Within ML-r²SCAN+rVV10 with HSE06 band edges, scheelite-structured LiYF₄(101) with a CuAu(101) overlayer is found to have a Schottky barrier to the conduction band of 4.54 eV.
The (0001) surface of Ca2BeHg3P4 (P-3m1) was studied in an ML model of the study of adsorption in HSE06 (starting from r²SCAN's structures), where its ΔE_Cl* (HSE06) equals -0.07 eV.